* junction between β-Al1.5In0.5O3 and β-In0.5Ga1.5O3, pseudomorphic on β-Al0.25Ga1.75O3(010): an ML model of a dielectric-dependent hybrid + spin-orbit coupling (remark: this method failed a lab check) ΔE_v (β-Al1.5In0.5O3 relative to β-In0.5Ga1.5O3) -0.28 eV
* junction between CaHfO3 and Na0.5Ag0.5TaO3, pseudomorphic on SrTiO3(001): an ML model of a dielectric-dependent hybrid + spin-orbit coupling (remark: this method failed a lab check) ΔE_v (CaHfO3 relative to Na0.5Ag0.5TaO3) -0.84 eV
* junction between β-Al0.75In0.5Ga0.75O3 and β-Al1.25In0.25Ga0.5O3, pseudomorphic on β-Al0.5Ga1.5O3(−201): an ML model of a dielectric-dependent hybrid + spin-orbit coupling (remark: this method failed a lab check) ΔE_v (β-Al0.75In0.5Ga0.75O3 relative to β-Al1.25In0.25Ga0.5O3) 0.46 eV
* LaScO3/K0.5Ag0.5NbO3 on SrTiO3(001): an ML model of a dielectric-dependent hybrid + spin-orbit coupling (remark: this method failed a lab check) ΔE_v (LaScO3 relative to K0.5Ag0.5NbO3) -0.42 eV
* junction between KTa0.75Nb0.25O3 and NaSbO3, pseudomorphic on SrTiO3(001): an ML model of a dielectric-dependent hybrid + spin-orbit coupling (remark: this method failed a lab check) ΔE_v (KTa0.75Nb0.25O3 relative to NaSbO3) 0.60 eV
* junction between La0.5Y0.5Al0.5Sc0.5O3 and SrSnO3, pseudomorphic on PbSnO3(001): an ML model of a dielectric-dependent hybrid + spin-orbit coupling (remark: this method failed a lab check) ΔE_v (La0.5Y0.5Al0.5Sc0.5O3 relative to SrSnO3) 0.59 eV
* junction between Ba0.5Sr0.5HfO3 and K0.5Ag0.5NbO3, pseudomorphic on PrScO3(001): an ML model of a dielectric-dependent hybrid + spin-orbit coupling (remark: this method failed a lab check) ΔE_v (Ba0.5Sr0.5HfO3 relative to K0.5Ag0.5NbO3) -0.77 eV
* junction between AgNbO3 and PbSn0.25Ti0.75O3, pseudomorphic on CaZrO3(001): an ML model of a dielectric-dependent hybrid + spin-orbit coupling (remark: this method failed a lab check) ΔE_v (AgNbO3 relative to PbSn0.25Ti0.75O3) -0.10 eV
* junction between β-Al0.5In0.5GaO3 and β-AlIn0.25Ga0.75O3, pseudomorphic on β-AlGaO3(−201): an ML model of a dielectric-dependent hybrid + spin-orbit coupling (remark: this method failed a lab check) ΔE_v (β-Al0.5In0.5GaO3 relative to β-AlIn0.25Ga0.75O3) 0.50 eV
* junction between KTa0.5Sb0.5O3 and Na0.5Ag0.5SbO3, pseudomorphic on YAl0.5Sc0.5O3(001): an ML model of a dielectric-dependent hybrid + spin-orbit coupling (remark: this method failed a lab check) ΔE_v (KTa0.5Sb0.5O3 relative to Na0.5Ag0.5SbO3) -1.31 eV
* BaZrO3/La0.5Y0.5ScO3 on SrTiO3(001): an ML model of a dielectric-dependent hybrid + spin-orbit coupling (remark: this method failed a lab check) ΔE_v (BaZrO3 relative to La0.5Y0.5ScO3) -0.40 eV
* junction between Ba0.5Pb0.5Hf0.25Sn0.75O3 and KNb0.5Sb0.5O3, pseudomorphic on GdScO3(001): an ML model of a dielectric-dependent hybrid + spin-orbit coupling (remark: this method failed a lab check) ΔE_v (Ba0.5Pb0.5Hf0.25Sn0.75O3 relative to KNb0.5Sb0.5O3) 0.65 eV
* junction between β-Al1.5In0.25Ga0.25O3 and β-Al1.25Ga0.75O3, pseudomorphic on β-Al0.25Ga1.75O3(001): an ML model of a dielectric-dependent hybrid + spin-orbit coupling (remark: this method failed a lab check) ΔE_v (β-Al1.5In0.25Ga0.25O3 relative to β-Al1.25Ga0.75O3) -0.07 eV
* junction between β-In0.25Ga1.75O3 and β-Al0.5In0.5GaO3, pseudomorphic on β-AlGaO3(010): an ML model of a dielectric-dependent hybrid + spin-orbit coupling (remark: this method failed a lab check) ΔE_v (β-In0.25Ga1.75O3 relative to β-Al0.5In0.5GaO3) -0.26 eV
* junction between BiGaO3 and KNbO3, pseudomorphic on CaTiO3(001): an ML model of a dielectric-dependent hybrid + spin-orbit coupling (remark: this method failed a lab check) ΔE_v (BiGaO3 relative to KNbO3) 1.02 eV
* junction between PbHf0.25Ti0.75O3 and Ba0.5Sr0.5ZrO3, pseudomorphic on Ba0.5Sr0.5ZrO3(001): an ML model of a dielectric-dependent hybrid + spin-orbit coupling (remark: this method failed a lab check) ΔE_v (PbHf0.25Ti0.75O3 relative to Ba0.5Sr0.5ZrO3) 1.26 eV
* CaTi0.75Ge0.25O3/PbGeO3 on SrHfO3(001): an ML model of a dielectric-dependent hybrid + spin-orbit coupling (remark: this method failed a lab check) ΔE_v (CaTi0.75Ge0.25O3 relative to PbGeO3) -0.70 eV
* junction between Y0.5Bi0.5GaO3 and Y0.5Bi0.5ScO3, pseudomorphic on SrTiO3(001): an ML model of a dielectric-dependent hybrid + spin-orbit coupling (remark: this method failed a lab check) ΔE_v (Y0.5Bi0.5GaO3 relative to Y0.5Bi0.5ScO3) -0.08 eV
* junction between Ca0.5Pb0.5Zr0.5Hf0.5O3 and KTaO3, pseudomorphic on Ba0.5Sr0.5Hf0.25Sn0.75O3(001): an ML model of a dielectric-dependent hybrid + spin-orbit coupling (remark: this method failed a lab check) ΔE_v (Ca0.5Pb0.5Zr0.5Hf0.5O3 relative to KTaO3) 0.86 eV
* junction between β-Al1.25In0.25Ga0.5O3 and β-AlIn0.5Ga0.5O3, pseudomorphic on β-Al0.5Ga1.5O3(010): an ML model of a dielectric-dependent hybrid + spin-orbit coupling (remark: this method failed a lab check) ΔE_v (β-Al1.25In0.25Ga0.5O3 relative to β-AlIn0.5Ga0.5O3) -0.12 eV
* KNb0.25Sb0.75O3/SrTiO3 on SrSnO3(001): an ML model of a dielectric-dependent hybrid + spin-orbit coupling (remark: this method failed a lab check) ΔE_v (KNb0.25Sb0.75O3 relative to SrTiO3) -0.62 eV
* junction between PbZr0.25Ge0.75O3 and PbSnO3, pseudomorphic on KTaO3(001): an ML model of a dielectric-dependent hybrid + spin-orbit coupling (remark: this method failed a lab check) ΔE_v (PbZr0.25Ge0.75O3 relative to PbSnO3) 0.24 eV
* junction between Ba0.5Sr0.5HfO3 and KTa0.5Nb0.5O3, pseudomorphic on LaSc0.5In0.5O3(001): an ML model of a dielectric-dependent hybrid + spin-orbit coupling (remark: this method failed a lab check) ΔE_v (Ba0.5Sr0.5HfO3 relative to KTa0.5Nb0.5O3) -0.48 eV
* junction between CaHf0.25Ti0.75O3 and AgTaO3, pseudomorphic on CaZr0.75Ti0.25O3(001): an ML model of a dielectric-dependent hybrid + spin-orbit coupling (remark: this method failed a lab check) ΔE_v (CaHf0.25Ti0.75O3 relative to AgTaO3) -0.71 eV
* junction between LaAl0.75Sc0.25O3 and SrSnO3, pseudomorphic on GdScO3(001): an ML model of a dielectric-dependent hybrid + spin-orbit coupling (remark: this method failed a lab check) ΔE_v (LaAl0.75Sc0.25O3 relative to SrSnO3) 0.74 eV
* junction between β-AlGaO3 and β-Al1.5In0.25Ga0.25O3, pseudomorphic on β-Al1.25In0.25Ga0.5O3(−201): an ML model of a dielectric-dependent hybrid + spin-orbit coupling (remark: this method failed a lab check) ΔE_v (β-AlGaO3 relative to β-Al1.5In0.25Ga0.25O3) -0.05 eV
* junction between β-Al1.25In0.25Ga0.5O3 and β-Al1.25In0.5Ga0.25O3, pseudomorphic on β-Al0.5Ga1.5O3(001): an ML model of a dielectric-dependent hybrid + spin-orbit coupling (remark: this method failed a lab check) ΔE_v (β-Al1.25In0.25Ga0.5O3 relative to β-Al1.25In0.5Ga0.25O3) -0.16 eV
* β-AlIn0.5Ga0.5O3/β-AlGaO3 on β-Al1.5In0.5O3(010): an ML model of a dielectric-dependent hybrid + spin-orbit coupling (remark: this method failed a lab check) ΔE_v (β-AlIn0.5Ga0.5O3 relative to β-AlGaO3) -0.03 eV
* LaAl0.75Y0.25O3/BaTiO3 on Ba0.5Pb0.5SnO3(001): an ML model of a dielectric-dependent hybrid + spin-orbit coupling (remark: this method failed a lab check) ΔE_v (LaAl0.75Y0.25O3 relative to BaTiO3) -0.28 eV
* junction between β-Al1.25In0.25Ga0.5O3 and β-In0.25Ga1.75O3, pseudomorphic on β-Ga2O3(010): an ML model of a dielectric-dependent hybrid + spin-orbit coupling (remark: this method failed a lab check) ΔE_v (β-Al1.25In0.25Ga0.5O3 relative to β-In0.25Ga1.75O3) -0.10 eV
* junction between AgTa0.25Nb0.75O3 and SrSnO3, pseudomorphic on Ca0.5Pb0.5Zr0.5Sn0.5O3(001): an ML model of a dielectric-dependent hybrid + spin-orbit coupling (remark: this method failed a lab check) ΔE_v (AgTa0.25Nb0.75O3 relative to SrSnO3) 1.30 eV
* K0.5Na0.5Ta0.75Nb0.25O3/PbSnO3 on Ba0.5Ca0.5SnO3(001): an ML model of a dielectric-dependent hybrid + spin-orbit coupling (remark: this method failed a lab check) ΔE_v (K0.5Na0.5Ta0.75Nb0.25O3 relative to PbSnO3) -0.46 eV